NaCl(110) covered by Ag(111) by ML-r2SCAN+rVV10 (remark: this method failed a lab check) → work of separation 0.45 J/m²
ZnGa2O4(001) covered by Ag(001) by ML-r2SCAN+rVV10 (remark: this method failed a lab check) → work of separation 0.99 J/m²
ThO2(111) covered by Cu(111) by ML-r2SCAN+rVV10 (remark: this method failed a lab check) → work of separation 0.94 J/m²
MgO(001) covered by Ce(001) by ML-r2SCAN+rVV10 (remark: this method failed a lab check) → work of separation 0.78 J/m²
Pd(001) on VSi-ended V3Si(001) (A15 structure) by ML-r2SCAN+rVV10 (remark: this method failed a lab check) → work of separation 5.01 J/m²
TiSi(210) covered by Au(001) by ML-r2SCAN+rVV10 (remark: this method failed a lab check) → work of separation 2.69 J/m²
MoC(10−10) covered by Rh(111) by ML-r2SCAN+rVV10 (remark: this method failed a lab check) → work of separation 5.22 J/m²
Mo5Si3(101) covered by TiAl(101) by ML-r2SCAN+rVV10 (remark: this method failed a lab check) → work of separation 4.01 J/m²
ZrO2-terminated BaZrO3(001) covered by Ca(001) by ML-r2SCAN+rVV10 (remark: this method failed a lab check) → work of separation 1.27 J/m²
Ni(111) on HfSi(210) (FeB structure) by ML-r2SCAN+rVV10 (remark: this method failed a lab check) → work of separation 3.98 J/m²
KTaO3(110) covered by K(110) by ML-r2SCAN+rVV10 (remark: this method failed a lab check) → work of separation 0.79 J/m²
Pt(001) on NbB(010) (CrB structure) by ML-r2SCAN+rVV10 (remark: this method failed a lab check) → work of separation 5.48 J/m²